Properties predicted by machine learning for known or invented materials (not first-principles results).

* sodium niobate/strontium hafnate interface on BaTiO₃(001): an ML model of a dielectric-dependent hybrid + spin-orbit coupling (remark: this method failed a lab check) hole barrier from the first layer into the second 0.55 eV
* β-AlGaO3/β-Al1.5Ga0.5O3 on β-AlIn0.25Ga0.75O3(001): an ML model of a dielectric-dependent hybrid + spin-orbit coupling (remark: this method failed a lab check) hole barrier from the first layer into the second 0.17 eV
* Ba₀.₅Ca₀.₅HfO₃/K₀.₅Na₀.₅TaO₃ interface on BaSn₀.₂₅Ti₀.₇₅O₃(001): an ML model of a dielectric-dependent hybrid + spin-orbit coupling (remark: this method failed a lab check) hole barrier from the first layer into the second -0.32 eV
* Ba₀.₅Pb₀.₅Ti₀.₇₅Ge₀.₂₅O₃/silver tantalate interface on PrScO₃(001): an ML model of a dielectric-dependent hybrid + spin-orbit coupling (remark: this method failed a lab check) hole barrier from the first layer into the second 0.11 eV
* β-AlGaO₃/β-Al₀.₇₅Ga₁.₂₅O₃ interface on β-In₀.₂₅Ga₁.₇₅O₃(010): an ML model of a dielectric-dependent hybrid + spin-orbit coupling (remark: this method failed a lab check) hole barrier from the first layer into the second -0.03 eV
* β-Al0.5In0.25Ga1.25O3/β-Al0.75Ga1.25O3 on β-In0.25Ga1.75O3(010): an ML model of a dielectric-dependent hybrid + spin-orbit coupling (remark: this method failed a lab check) hole barrier from the first layer into the second 0.06 eV
* PbHfO3/BaSn0.5Ge0.5O3 on LaScO3(001): an ML model of a dielectric-dependent hybrid + spin-orbit coupling (remark: this method failed a lab check) hole barrier from the first layer into the second 0.92 eV
* silver niobate/silver tantalate interface on CaZr₀.₇₅Ti₀.₂₅O₃(001): an ML model of a dielectric-dependent hybrid + spin-orbit coupling (remark: this method failed a lab check) hole barrier from the first layer into the second 0.25 eV
* NaTa₀.₇₅Sb₀.₂₅O₃/Ba₀.₅Ca₀.₅Hf₀.₇₅Ti₀.₂₅O₃ interface on KTa₀.₇₅Sb₀.₂₅O₃(001): an ML model of a dielectric-dependent hybrid + spin-orbit coupling (remark: this method failed a lab check) hole barrier from the first layer into the second -0.04 eV
* β-Al₁.₅Ga₀.₅O₃/β-Ga₂O₃ interface on β-Al₀.₂₅Ga₁.₇₅O₃(001): an ML model of a dielectric-dependent hybrid + spin-orbit coupling (remark: this method failed a lab check) hole barrier from the first layer into the second -0.26 eV
* lead hafnate/Sr₀.₅Pb₀.₅HfO₃ interface on CaHfO₃(001): an ML model of a dielectric-dependent hybrid + spin-orbit coupling (remark: this method failed a lab check) hole barrier from the first layer into the second 0.01 eV
* NaTa₀.₅Sb₀.₅O₃/K₀.₅Na₀.₅Ta₀.₂₅Nb₀.₇₅O₃ interface on CaZr₀.₅Ge₀.₅O₃(001): an ML model of a dielectric-dependent hybrid + spin-orbit coupling (remark: this method failed a lab check) hole barrier from the first layer into the second -0.66 eV
* Sr₀.₅Pb₀.₅Zr₀.₇₅Ti₀.₂₅O₃/calcium zirconate interface on PbSn₀.₅Ti₀.₅O₃(001): an ML model of a dielectric-dependent hybrid + spin-orbit coupling (remark: this method failed a lab check) hole barrier from the first layer into the second 1.30 eV
* β-Ga2O3/β-Al0.25Ga1.75O3 on β-Al0.5In0.5GaO3(010): an ML model of a dielectric-dependent hybrid + spin-orbit coupling (remark: this method failed a lab check) hole barrier from the first layer into the second -0.03 eV
* β-Al₁.₂₅In₀.₅Ga₀.₂₅O₃/β-Al₀.₇₅In₀.₅Ga₀.₇₅O₃ interface on β-Al₀.₅Ga₁.₅O₃(2̄01): an ML model of a dielectric-dependent hybrid + spin-orbit coupling (remark: this method failed a lab check) hole barrier from the first layer into the second -0.19 eV
* Sr₀.₅Pb₀.₅Hf₀.₅Ge₀.₅O₃/lead titanate interface on PbTiO₃(001): an ML model of a dielectric-dependent hybrid + spin-orbit coupling (remark: this method failed a lab check) hole barrier from the first layer into the second -0.34 eV